Estimated by a model fitted to DFT

CdTe, interstitial vanadium diffusion, charge state +4; surrogate DFT (r2SCAN); migration barrier: 1.3 eV
bixbyite O3Sc2 (No. 206), migration of the Fe_Sc–V_Sc pair, charge state -3; surrogate DFT (r2SCAN); migration barrier: 2.26 eV
Y3Al5O12 (Ia-3d), N migration by the interstitial mechanism, garnet, charge +1; surrogate DFT (r2SCAN); migration barrier: 1.19 eV
MgO, C_i diffusion, charge state -2; ML-DFT (r2SCAN); migration barrier: 2.09 eV
wurtzite BeO (No. 186), Te_i diffusion, charge state -2; estimated hybrid DFT (HSE06); migration barrier: 2.17 eV
3C-CSi (No. 216), N_i diffusion, charge state +3; ML-DFT (r2SCAN); migration barrier: 2.4 eV
AlAs, interstitial vanadium diffusion, charge state +2; estimated DFT (r2SCAN); migration barrier: 1.63 eV
BAs (F-43m), Hf migration by the vacancy mechanism, zinc-blende, on B's site, paired with a vacancy of B, charge +1; estimated hybrid DFT (HSE06); migration barrier: 4.16 eV
Si, Zr_i diffusion, charge state +1; ML-DFT (r2SCAN); migration barrier: 2.36 eV
zinc-blende SZn (No. 216), Sn_i diffusion, charge state +2; ML-estimated DFT (r2SCAN); migration barrier: 1.01 eV
Nb, migration of the In_Nb–V_Nb pair; ML-DFT (r2SCAN); migration barrier: 1.02 eV
bixbyite O3Y2 (No. 206), migration of the Te_O–V_O pair, charge state +2; ML-estimated DFT (r2SCAN); migration barrier: 2.21 eV
fluorite-type CoSi2 (No. 225), migration of the Re_Si–V_Si pair; ML-DFT (r2SCAN); migration barrier: 2.41 eV
ZrO2 (P42/nmc), vanadium migration by the interstitial mechanism, tetragonal, charge +5; surrogate DFT (r2SCAN); migration barrier: 2.38 eV
SeZn, Nb_i diffusion, charge state +4; estimated DFT (r2SCAN); migration barrier: 1.71 eV
rutile O2Ti (No. 136), Ru_i diffusion, charge state +3; estimated hybrid DFT (HSE06); migration barrier: 1.88 eV
GaSb (F-43m), Re migration by the vacancy mechanism, zinc-blende, on Ga's site, paired with a vacancy of Ga, charge -1; ML-DFT (r2SCAN); migration barrier: 1.83 eV
fluorite-type CaF2 (No. 225), Br_i diffusion, charge state -1; ML-hybrid DFT (HSE06); migration barrier: 0.72 eV
diamond-cubic C (No. 227), migration of the Te_C–V_C pair, charge state -2; ML-DFT (r2SCAN); migration barrier: 9.8 eV
TiSi2 (Fddd), F migration by the interstitial mechanism, C54; ML-DFT (r2SCAN); migration barrier: 0.92 eV
rhombohedral AlLaO3 (No. 167), Br_i diffusion, charge state +1; ML-estimated DFT (r2SCAN); migration barrier: 1.5 eV
polar orthorhombic HfO2 (No. 29), W_i diffusion, charge state +3; estimated DFT (r2SCAN); migration barrier: 2.94 eV
fluorite-type NiSi2 (No. 225), migration of the Se_Ni–V_Ni pair; ML-predicted DFT (r2SCAN); migration barrier: 3.03 eV
GaP, S_i diffusion, charge state +2; ML-predicted DFT (r2SCAN); migration barrier: 1.41 eV
AlN (P63mc), Co migration by the interstitial mechanism, wurtzite, charge +2; estimated DFT (r2SCAN); migration barrier: 1.6 eV
Al2O3 (C2/m), Mo migration by the interstitial mechanism, θ-phase, charge +1; ML-hybrid DFT (HSE06); migration barrier: 0.64 eV
cobalt metal (P63/mmc, hexagonal), Co-vacancy-assisted migration of Co-site Na, hcp; surrogate DFT (r2SCAN); migration barrier: 1.35 eV
AsGa, Nb_i diffusion, charge state +5; surrogate DFT (r2SCAN); migration barrier: 2.45 eV
TeZn, S_i diffusion, charge state 0; ML-predicted hybrid DFT (HSE06); migration barrier: 0.67 eV
α-quartz GeO2 (No. 152), Se_i diffusion, charge state -2; ML-DFT (r2SCAN); migration barrier: 0.75 eV
ordered ferroelectric HfO4Zr (No. 7), Bi_i diffusion, charge state +3; ML-estimated hybrid DFT (HSE06); migration barrier: 1.99 eV
rutile O2Sn (No. 136), C_i diffusion, charge state 0; surrogate DFT (r2SCAN); migration barrier: 1.65 eV